A fitted model's guesses (not calculations)

[ML-RPBE] (101̄)-oriented Pt₂BiTe surface in P2₁/m, no. 11: adsorption energy of S by RPBE = 0.07 eV
[an ML model of the study of adsorption in HSE06 (starting from r2SCAN's structures)] (010)-oriented PrN₈ surface in Cmmm, no. 65: adsorption energy of COOH by HSE06 = -0.08 eV
[ML-RPBE] FeIn in Pm-3m, (110) surface: adsorption energy of C by RPBE = 2.35 eV
[an ML model of the study of adsorption in HSE06+D4 (starting from r2SCAN's structures)] (101̄4)-oriented Zr₇Au₆ surface in R3̄m, no. 166: adsorption energy of H by HSE06+D4 = -1.20 eV
[ML-r²SCAN] (100)-oriented VGe surface in C2/m, no. 12: adsorption energy of O by r2SCAN = -1.01 eV
[ML-r²SCAN] Fe7In in I4/mmm, (001) surface: adsorption energy of F by r2SCAN = -1.02 eV
[ML-BEEF-vdW, on RPBE's structures] (001)-oriented Ti₄NbN₄ surface in I4/m, no. 87: adsorption energy of O by BEEF-vdW = -2.08 eV
[an ML model of the study of adsorption in HSE06+D4 (starting from r2SCAN+rVV10's structures)] VWFe2 in P4/mmm, (001) surface: adsorption energy of H by HSE06+D4 = -0.94 eV